These calculated values have been blurred a little, so none is exact

formula; space group; system; method; remark; result
orthorhombic HfO2; Pca2_1, orthorhombic; O vacancy adjacent to a N-for-O substitution; approximate HSE06; a level of N_O–v_O may be missing; E_bind (N_O (q = -1) + V_O (q = -2) ⇌ (N_O–V_O) (q = -3), isolated defects minus complex) 0.01 eV
low quartz (SiO2); -; Zr-for-Si substitution adjacent to a N-for-O substitution; approximate HSE06; -; E_bind (N_O (q = +1) + Zr_Si (q = 0) + h⁺ ⇌ (N_O–Zr_Si) (q = +2), isolated defects minus complex) 1.79 eV
2H-WS2; P63/mmc; C on S's site next to interstitial H; approximate HSE06; -; E_bind (neutral pair from neutral constituents, isolated defects minus complex) 3.42 eV
cubic Y2O3; -; H interstitial adjacent to an Al-for-Y substitution; approximate HSE06; -; E_bind (EF at the CBM, isolated defects minus complex) -0.2 eV
4H-SiC; P6_3mc, hexagonal; O-for-C substitution adjacent to an O-for-C substitution; approximate HSE06; -; E_bind (O_C (q = 0) + O_C (q = 0) ⇌ (O_C–O_C) (q = 0), isolated defects minus complex) 1.67 eV
alpha-Al2O3; -; Y-for-Al substitution adjacent to a Hf-for-Al substitution; approximate HSE06; -; E_bind (neutral pair from neutral constituents, isolated defects minus complex) 0.45 eV
rutile GeO2; -; Ga-for-Ge substitution adjacent to an As-for-Ge substitution; approximate HSE06; -; E_bind (EF at the CBM, isolated defects minus complex) 0.24 eV
bixbyite In2O3; -; In vacancy adjacent to a W-for-In substitution; approximate HSE06; -; E_bind (EF at midgap, isolated defects minus complex) 1.37 eV
zincblende CdTe; -; H interstitial adjacent to a Te vacancy; approximate HSE06; -; E_bind (V_Te (q = 0) + H_i (q = +1) ⇌ (V_Te–H_i) (q = +1), isolated defects minus complex) 1.97 eV
monoclinic HfZrO4; Pc, monoclinic; O vacancy adjacent to a N-for-O substitution, an ordered alloy; approximate HSE06; "N_O–v_O(+5) may not be converged; a level of N_O–v_O may be missing"; E_bind (N_O (q = +3) + V_O (q = +2) ⇌ (N_O–V_O) (q = +5), isolated defects minus complex) -0.07 eV
CuAu-I ordered InGaAs2; P-4m2, tetragonal; Te-for-As substitution adjacent to a Si-for-In substitution, an ordered alloy; approximate HSE06; -; E_bind (EF at the VBM, isolated defects minus complex) -0.4 eV
zincblende InP; F-43m, cubic; In vacancy adjacent to a N-for-P substitution; approximate HSE06; "N_P–v_In(+1) can rearrange into a lower defect; the host may rearrange around N_P–v_In(+1); N_P–v_In can rearrange into a lower defect; v_In(0) can rearrange into a lower defect; the host may rearrange around v_In(0); v_In can rearrange into a lower defect"; E_bind (N_P (q = 0) + V_In (q = 0) + h⁺ ⇌ (N_P–V_In) (q = +1), isolated defects minus complex) 1.16 eV